Learned estimates of DFT results for known or invented materials (not simulated directly).

[ML-r2SCAN+rVV10] B₁₃H₁₃F₃O₂ in P-1, no. 2: cohesive energy = 4.67 eV/atom
[ML-r2SCAN+U and HSE06] K₃Cr(O₂)₄ in I-42m, no. 121: largest longitudinal d = 9.0 pC/N
[ML-DFT (r2SCAN)] Sc₅ZrBi₃ in P6₃/mcm, no. 193: volume = 23.5 Å³ per atom
[ML-r2SCAN+rVV10] As₈H₁₆CuN₈Pt in P1, no. 1: net magnetic moment = 0.002 μB per atom
[ML-DFT (r2SCAN)] Ti₃AlMo₄ in Pm-3m, no. 221: mean sound speed = 2.52 km/s
[ML-r2SCAN+rVV10] Na₂PtO₂(010) [Immm] deposited on BaZrN₂(001) [P4/nmm]: interface dipole = 0.35 eV
[ML-r2SCAN+rVV10] TaRu(111) [P4/mmm] deposited on FeAl₃Si₂(100) [Pbcn]: shortest distance across = 2.40 Å
[ML-DFT (r2SCAN)] Sb₄Au₄Sn in C2/m, no. 12: reflectance (450 nm) = 68.8 %
[ML-r2SCAN+rVV10] Cs₄ScCe₃S₈ in R-3m, no. 166: formation energy with spin-orbit coupling = -2.09 eV/atom
[ML-DFT (r2SCAN)] K₄Zn₇Ge₂ in R-3m, no. 166: cohesive energy = 1.73 eV/atom
[ML-DFT (r2SCAN)] IrGaBi2 in Cmcm: highest plasma frequency = 3.91 eV
[ML-r2SCAN with spin–orbit coupling] K₅GeP₃ in Pnma, no. 62: valence spin splitting = 0.00 meV
[ML-hybrid DFT (HSE06)] Sr₃GeCN₅O₅ in P3m1, no. 156: predicted least direct gap = 2.38 eV
[ML-r2SCAN+rVV10 shifted to the HSE06 gap] C₉H₆FN in P2₁/c, no. 14: onset of direct absorption at 1 per μm = 3.52 eV
[ML-r2SCAN with HSE06 band edges] CuGaS2 in I-42d, Ba on Cu's site, in the growth that favours it most (remark: further charges may be stable): formation energy with Fermi level at valence band top (charge -1) = 6.16 eV
[ML-DFT (r2SCAN)] CaCrB₄ in Pbam, no. 55: hydrostatic bulk modulus = 170 GPa
[ML-DFT (r2SCAN)] Sc₄In₃Pd₄Pt in P6₃mc, no. 186: interband ε2 (3 eV) = 12.0
[ML-r2SCAN with spin–orbit coupling] LiNbS2 in P63/mmc: r2SCAN gap with the coupling = 0.79 eV
[ML-DFT (r2SCAN)] La₂Mg₁₂Al₇ in P-3, no. 147: highest plasma frequency = 4.01 eV
[ML-DFT (r2SCAN)] Sr5Mn15Ag16Ru4 in P4/mmm: log moment slope with log volume = 0.33
[ML-r2SCAN with spin–orbit coupling] AgScP2O7 in C2: conduction spin splitting = 0.0 meV
[ML-DFT (r2SCAN)] La₂Au₃Zn₄Al in P3, no. 143: permittivity at 633 nm (ε1) = -7.5
[ML-r2SCAN with spin–orbit coupling] HgPdCl₆ in C2/c, no. 15: conduction spin splitting coefficient α = 0.0000 eV Å
[ML-DFT (r2SCAN)] Ti₂ZnIn in P4/mmm, no. 123: reflectance (550 nm) = 50.2 %
[ML-r2SCAN+rVV10] Sr₄Ca₂Si₃S₁₂ in P2₁/m, no. 11: mean sound speed = 3.12 km/s
[ML-r2SCAN+rVV10 shifted to the HSE06 gap] CsLaCaSe₃ in Cmcm, no. 63: onset of direct absorption at 10 per μm = 3.69 eV
[ML-DFT (r2SCAN)] Mg₇Cu₁₇O₂₄ in Pm, no. 6: distance to the next conduction band of its spin = 0.05 eV
[ML-DFT (r2SCAN)] La₄Zn₂Ga₃Ge₈Pt₃ in P3m1, no. 156: longitudinal sound speed = 4.06 km/s
[ML-DFT (r2SCAN)] ZnSnTe₂ in I-42d, no. 122: largest thickness coupling k2 = 0.12 %
[ML-r2SCAN+rVV10] cobalt(0001)/Ti-ended 211 MAX-type Ti₂AlC(0001) interface (remark: this method failed a lab check): work of adhesion (at most twice the metal's surface energy) = 5.0 J/m²
[ML-DFT (r2SCAN)] La₂Y₆Nb₂In₃ in Immm, no. 71: least unscreened plasma energy over polarisations = 1.60 eV
[ML-DFT (r2SCAN)] PaCo14Ag14Ge9 in P-3m1: density = 9.6 g/cm³